Learned estimates of DFT results for materials that may not exist (not simulated directly)

* Pd on an AlGaN2 (10-10) substrate: ML-DFT (r2SCAN) interfacial energy 1.35 J/m^2
* R-3c Ba3W2O9 (01-12) grown on Pnma BaCu2Se2 (001): ML-r²SCAN+rVV10 (remark: this method failed a lab check) interface separation energy 0.76 J/m^2
* CdZnS4 [P21/c], Zn on the Cd site (Zn_Cd), growth conditions most conducive to defect formation: ML-r²SCAN+rVV10 with HSE06 band edges (remark: further charges may be stable) formation energy for E_F in the middle of the band gap 0.12 eV
* KTmAgO2 [R-3m]: ML-DFT (r2SCAN) incompressibility 74 GPa
* KNaCo2WF14(0001) [P-31c], from the bulk band edges: ML-hybrid DFT (HSE06) IP 10.54 eV
* Cs2NbCl6 [I4/mmm]: ML-r²SCAN+rVV10 formation enthalpy -2.05 eV/atom
* a-Si-Hf-Y-O-N (cation ratio Si:Hf:Y = 42:30:28, N/(N+O) = 0.2): ML-r²SCAN+rVV10 (remark: a learned potential made the glass) ΔE_form -3.04 eV/atom
* amorphous Sc0.7Al0.3O1.5 on GaN: ML-r²SCAN with hybrid band edges (remark: a learned potential made the glass; this method failed a lab check) conduction band lineup (Sc0.7Al0.3O1.5 measured from GaN) 2.00 eV
* amorphous Ta67Ni33 oxide: ML-r²SCAN+rVV10 (remark: a learned potential made the glass) Young's modulus (Y) 97 GPa
* Hg2Ge2AsP3 [C2], Al incorporated on the Ge sublattice (Al_Ge): ML-r²SCAN with HSE06 band edges (remark: further charges may be stable) acceptor level (−1/0) above E_v 0.00 eV
* HfNbSeC [Cmcm]: ML-DFT (r2SCAN) unscreened plasma frequency 3.99 eV
* V2NiPt6(111) [Fmmm]: ML-DFT (r2SCAN) work function 4.81 eV
* amorphous Si14As19Se67: ML-DFT (r2SCAN) (remark: a learned potential made the glass) ε_s 7.8
* RbCaBiCl6 [P-31c], (11-24) surface: ML-r²SCAN+rVV10 IP 7.03 eV
* Ba2La3Yb2O17(110) [Cmcm]: ML-r²SCAN+rVV10 surface energy γ 0.78 J/m^2
* KHfInSn3S7 [P-1]: ML-HSEsol estimated energy gap 1.52 eV
* CrSi2O7 [C2]: ML-DFT (r2SCAN) G 21.2 GPa
* La2CuInS5 [Pnma]: ML-DFT (r2SCAN) isotropic average of the lattice thermal conductivity tensor at 300 K without isotopic disorder (phonon Boltzmann equation, r2SCAN meta-GGA) 1.35 W m-1 K-1
* Hg0.4375Mg0.5625S0.375Se0.625/Hg0.125Zn0.25Cd0.625S0.875Te0.125 on MgSe0.875Te0.125(001): ML-HSE06+SOC (remark: this method failed a lab check) conduction band lineup (Hg0.125Zn0.25Cd0.625S0.875Te0.125 measured from Hg0.4375Mg0.5625S0.375Se0.625) 0.01 eV
* MoO(SO4) [P-1]: ML-DFT (r2SCAN) orientation-averaged linear expansion coefficient α(300 K) 8.9 10⁻⁶/K
* bcc Mo, V as a dilute alloying solute: ML-DFT (r2SCAN) ΔH_sol (elemental solute reference) -0.51 eV
* YNiAuGe [Cmcm]: ML-DFT (r2SCAN) formation enthalpy -0.69 eV/atom
* Ba6Sn2Cu [I422]: ML-hybrid DFT (HSE06) estimated energy gap 0.00 eV
* Zn8(SeO)(O2)7 [R3]: ML-r²SCANh formation enthalpy -0.99 eV/atom
* P6222 NbSi2(10-10) on P4/nmm NaMgAs(001): ML-r²SCAN+rVV10 with HSE06 band edges (remark: this method failed a lab check) n-type barrier height 0.32 eV
* MoS2 monolayer contacted by HfN (100): ML-r²SCAN+rVV10 unrelaxed work of separation W_sep 1.52 J/m^2
* Fm-3m VN (100) contact on P3221 SiO2 (10-10), fit 4: ML-r²SCAN+rVV10 with HSE06 band edges (remark: this method failed a lab check) n-type barrier height 3.59 eV
* BL Mo6AgTe6: ML-r²SCAN+rVV10 (remark: this method failed a lab check) separation work 0.348 J/m^2
* amorphous silicon germanium oxide (Si0.76Ge0.24O2): ML-DFT (r2SCAN) (remark: a learned potential made the glass) ε_s 4.17
* P-4m2 Ga2AsP (112) [zincblende (110)]/F-43m BAs (110) heterojunction: ML-r²SCAN+rVV10 with HSE06 band edges valence band lineup (Ga2AsP measured from BAs) -0.41 eV
* I41/amd Sn (100) contact on I-42d ZnGeP2 (101): ML-r²SCAN+rVV10 with HSE06 band edges (remark: this method failed a lab check) n-type barrier height 1.17 eV
* amorphous Ti89Mg11 oxide: ML-r²SCAN with HSE06's shift (remark: a learned potential made the glass; this method failed a lab check) estimated band gap energy by the Tauc method 4.04 eV